{"compound": "ZnIn2O4", "space_group": "Fd-3m", "system": "Ag on Zn's site", "method": "ML-r2SCAN with HSE06 band edges", "remark": "further charges may be stable", "transition level above valence band (0/-1) [eV]": 1.75}
{"compound": "amorphous titanium niobium gallium oxide (Nb/(Ti+Nb+Ga) = 0.3, Ga/(Ti+Nb+Ga) = 0.21)", "method": "ML-r²SCAN", "remark": "a learned potential made the glass", "static dielectric constant": 23.2}
{"compound": "CaGa5Si3", "space_group": "Cmcm", "method": "ML-r²SCAN", "resistivity at 300 K [μΩ cm]": 47}
{"compound": "Sr2Ga6As3", "space_group": "P-62m", "method": "ML-r²SCAN", "shear modulus [GPa]": 26.0}
{"compound": "Al2VS4", "space_group": "C2/m", "system": "S interstitial migration, path: the easiest", "method": "ML-r2SCAN+rVV10 on a learned potential's paths", "migration barrier [eV]": 0.57}
{"compound": "Ba3InO4Cl", "space_group": "P-1", "method": "ML-r2SCAN+rVV10", "mean electron mass [electron masses]": 0.48}
{"compound": "(111) In2GaAsSe3 surface", "space_group": "Cm", "method": "ML-r2SCAN+rVV10", "ionization potential [eV]": 5.70}
{"compound": "ZnVSi2O7", "space_group": "Cmcm", "method": "ML-r2SCAN+U", "remark": "without LO-TO splitting", "top optical phonon [cm⁻¹]": 1185}
{"compound": "Bi2O3 in bilayer form", "method": "ML-r2SCAN+rVV10", "remark": "this method failed a lab check", "work of separation [J/m²]": 0.414}
{"compound": "Si3N4", "space_group": "P31c", "method": "ML-r²SCAN", "mean linear thermal expansion at 300 K [ppm/K]": 1.0}
{"compound": "a-Ge-Se-Si (43 at.% Se and 11 at.% Si, balance Ge)", "method": "ML-r2SCAN+D3", "remark": "a learned potential made the glass", "formation energy [eV/atom]": -0.09}
{"compound": "(101) Fe3GeTe4Rh surface", "space_group": "P-1", "method": "ML-r²SCAN", "adsorption energy of F by r2SCAN [eV]": -0.25}
{"compound": "BaAgOF", "space_group": "P4/nmm", "method": "ML-HSE", "electronic permittivity": 3.65}
{"compound": "(111) Cs2Te surface", "space_group": "Fm-3m", "method": "ML-r2SCAN+rVV10", "ionization potential [eV]": 3.04}
{"compound": "LaMgZn2Ga2", "space_group": "P-3m1", "method": "ML-r²SCAN", "plasma frequency [eV]": 4.64}
{"compound": "TiRu contact to AlGaSb2 (001)", "method": "ML-r2SCAN with HSE06 band edges", "remark": "this method failed a lab check", "electron barrier [eV]": 0.54}
{"compound": "Y0.5Bi0.5LuO3/CaHfO3 heterostructure grown on KNbO3(001)", "method": "an ML model of a dielectric-dependent hybrid + spin-orbit coupling", "remark": "this method failed a lab check", "electron barrier from the first layer into the second [eV]": 0.98}
{"compound": "Sn", "space_group": "Fm-3m", "system": "dilute Zn solute", "method": "ML-r²SCAN", "heat of solution from its element [eV]": 0.43}
{"compound": "ScPd6Pt4", "space_group": "P-6m2", "method": "ML-r²SCAN", "plasma frequency [eV]": 3.98}
{"compound": "Os3Al on amorphous Al2O3", "method": "ML-r²SCAN", "remark": "a learned potential made the glass", "unrelaxed work of separation [J/m²]": 2.07}
{"compound": "RbSnAs", "space_group": "P41212", "method": "ML-r²SCAN", "mean lattice thermal conductivity with one isotope of each element at 300 K by the Boltzmann equation in r2SCAN [W/(m K)]": 0.80}
{"compound": "amorphous Si80Al16Sr4 oxide", "method": "an ML model of a learned potential", "density [g/cm³]": 2.34}
{"compound": "β-Al0.25In0.25Ga1.5O3/β-Al0.5Ga1.5O3 heterostructure grown on β-Al0.25Ga1.75O3(−201)", "method": "an ML model of a dielectric-dependent hybrid + spin-orbit coupling", "remark": "this method failed a lab check", "hole barrier from the first layer into the second [eV]": 0.16}
{"compound": "KHSe2O7", "space_group": "P4/m", "method": "ML-r²SCAN", "static permittivity": 6.06}
{"compound": "Fe5Mo", "space_group": "P4/mmm", "system": "(201) surface", "method": "ML-r²SCAN", "work function [eV]": 4.16}
{"compound": "Mn8V2Sn3O26", "space_group": "Pmmm", "method": "ML-r2SCAN+U", "bulk modulus [GPa]": 224}
{"compound": "Ga2AlTe3", "space_group": "C2/m", "method": "ML-r2SCANh", "remark": "without LO-TO splitting", "top optical phonon [cm⁻¹]": 394}
{"compound": "Bi2TeS2", "space_group": "R-3m", "method": "ML-r²SCAN", "mean lattice thermal conductivity with one isotope of each element at 300 K by the Boltzmann equation in r2SCAN [W/(m K)]": 1.69}
{"compound": "RbScO2", "space_group": "I-42d", "method": "ML-r²SCAN", "mean lattice thermal conductivity with one isotope of each element at 300 K by the Boltzmann equation in r2SCAN [W/(m K)]": 2.26}
{"compound": "C13H13ClO5", "space_group": "C2", "method": "ML-HSE", "remark": "without LO-TO splitting", "top optical phonon [cm⁻¹]": 3305}
{"compound": "P42/mnm IrO2(110) on Pm-3m K3AuO(110)", "method": "ML-r2SCAN+rVV10 with HSE06 band edges", "remark": "this method failed a lab check", "electron barrier [eV]": 0.83}
{"compound": "(001) ThMgNSeI surface", "space_group": "P4/nmm", "method": "ML-r²SCAN", "surface energy [J/m²]": 0.05}